Approximate values from a learned model.

ML-r²SCAN+rVV10 gives trigonal BiZn2CaSb (P3m1, #156) an estimated band gap of 0.0 eV. ML-DFT-r2SCAN predicts that an amorphous SiO2–HfO2 dielectric stack whose Pa–Ce–O interlayer contains 3.6×10¹⁴ cations per square centimetre (50% Pa and 50% Ce) (remark: a learned potential made the glass; this method failed a lab check; the HfO2 is largely crystalline) has a threshold shift of -0.42 V.